Approximate values from a learned model for materials that may not exist:

[ML-r²SCAN+rVV10] amorphous Ga49Ta35Ba16 oxide (remark: a learned potential made the glass): per-atom formation energy = -2.63 eV atom⁻¹
[ML-r²SCAN+rVV10] melt-quenched amorphous B0.75Ca0.17Al0.08O1.415 (remark: a learned potential made the glass): per-atom formation energy = -2.76 eV atom⁻¹
[ML-r²SCAN+rVV10] melt-quenched amorphous Ge0.07P0.31Te0.38S0.24 (remark: a learned potential made the glass): per-atom formation energy = 0.03 eV atom⁻¹
[ML-r²SCAN+rVV10] melt-quenched amorphous Zr0.51Lu0.41Ta0.08O1.835 (remark: a learned potential made the glass): per-atom formation energy = -3.68 eV atom⁻¹
[ML-r²SCAN+rVV10] melt-quenched amorphous Ta0.53La0.3Lu0.17O2.03 (remark: a learned potential made the glass): per-atom formation energy = -3.41 eV atom⁻¹
[ML-r²SCAN+rVV10] melt-quenched amorphous Si0.67Mg0.33O1.67 (remark: a learned potential made the glass): per-atom formation energy = -2.97 eV atom⁻¹
[ML-r²SCAN+rVV10] melt-quenched amorphous SiAlOxNy (Si:Al = 92:8, O:N = 7:93) (remark: a learned potential made the glass): per-atom formation energy = -1.21 eV atom⁻¹
[ML-r²SCAN+rVV10] melt-quenched amorphous Hf0.81Ta0.19O2.095 (remark: a learned potential made the glass): per-atom formation energy = -3.59 eV atom⁻¹
[ML-r²SCAN+rVV10] melt-quenched amorphous Si0.62La0.31B0.07O1.81 (remark: a learned potential made the glass): per-atom formation energy = -3.22 eV atom⁻¹
[ML-r²SCAN+rVV10] melt-quenched amorphous Ta0.58Pb0.29Ge0.07Ti0.06O2 (remark: a learned potential made the glass): per-atom formation energy = -2.65 eV atom⁻¹
[ML-r2SCAN] a-Co0.72Fe0.17Y0.11 (remark: a learned potential made the glass): per-atom formation energy = 0.03 eV atom⁻¹
[ML-r2SCAN] a-Cu0.84Nb0.16 (remark: a learned potential made the glass): per-atom formation energy = 0.13 eV atom⁻¹
[ML-r²SCAN+rVV10] melt-quenched amorphous Sr0.54Mg0.39Si0.07O1.07 (remark: a learned potential made the glass): per-atom formation energy = -2.99 eV atom⁻¹
[ML-r²SCAN+rVV10] melt-quenched amorphous Ge0.31Sb0.39Se0.3 (remark: a learned potential made the glass): per-atom formation energy = -0.01 eV atom⁻¹
[ML-r²SCAN+rVV10] melt-quenched amorphous Al0.11Ge0.32Te0.57 (remark: a learned potential made the glass): per-atom formation energy = -0.06 eV atom⁻¹
[ML-r²SCAN+rVV10] melt-quenched amorphous Ta0.51Hf0.49O2.255 (remark: a learned potential made the glass): per-atom formation energy = -3.35 eV atom⁻¹